Surrogate-model predictions

We ran ML-estimated HSE06 on a nearest-neighbor Ni_{i}–Li_{i} pair in monoclinic hafnium(IV) oxide in P2_1/c and found that its complex binding energy (positive if bound) for Fermi level at the host's own trapped hole's level is -0.56 eV.
When a nearest-neighbor Cr_{i}–Ti_{Al} pair in 2H-aluminium nitride is calculated with surrogate HSE06, the complex binding energy (positive if bound) for p-type limit, E_F = E_v is -1.62 eV.